ML-r²SCAN+rVV10 with HSE06 band edges gives P-3m1 HfS2 (0001) on Pnma MoO3 (100) a hole barrier from HfS2 into MoO3 of 2.50 eV. ML-r²SCAN+rVV10 with HSE06 band edges predicts that F-43m CdTe (110) on P31c Si3N4 (10-10) has a hole barrier from CdTe into Si3N4 of 1.25 eV. ML-r²SCAN+rVV10 with HSE06 band edges gives Fm-3m NaBr (100) on C2/m Ga2O3 (100), coincidence cell 2 a hole barrier from NaBr into Ga2O3 of 1.00 eV. ML-r²SCAN+rVV10 with HSE06 band edges gives P213 OsSi(100) on R-3m CdCN2(01-12) a hole barrier from OsSi into CdCN2 of 1.50 eV. ML-r²SCAN+rVV10 with HSE06 band edges gives Pnnm Bi2O2S (021) on P-3m1 CaMg2Sb2 (0001) a hole barrier from Bi2O2S into CaMg2Sb2 of -1.78 eV. ML-r²SCAN+rVV10 with HSE06 band edges predicts that Imma SiB3 (010) on F-43m CdTe (110) has a hole barrier from SiB3 into CdTe of -0.16 eV. ML-r²SCAN+rVV10 with HSE06 band edges predicts that Pm-3m SrTiO3 (110) on P3_121 BeF2 (10-10) has a hole barrier from SrTiO3 into BeF2 of 3.74 eV. ML-r²SCAN+rVV10 with HSE06 band edges predicts that P6_3mc AlN (0001)A on Pbam PbZrO3 (001) has a hole barrier from AlN into PbZrO3 of -0.06 eV. ML-r²SCAN+rVV10 with HSE06 band edges predicts that Pm-3m SrTiO3 (110) on P6_3/m Si3N4 (10-10) has a hole barrier from SrTiO3 into Si3N4 of -1.58 eV. ML-r²SCAN+rVV10 with HSE06 band edges gives Cmc21 Ag5SbS4(010) on Fddd BaAu2P4(001) a hole barrier from Ag5SbS4 into BaAu2P4 of -0.55 eV. ML-r²SCAN+rVV10 with HSE06 band edges gives Pna2_1 LiB3O5 (210) on Cmcm Ta3N5 (110) a hole barrier from LiB3O5 into Ta3N5 of -2.77 eV. ML-r²SCAN+rVV10 with HSE06 band edges gives Fm-3m CaF2 (111) on Immm Li2PdO2 (011) a hole barrier from CaF2 into Li2PdO2 of -4.44 eV.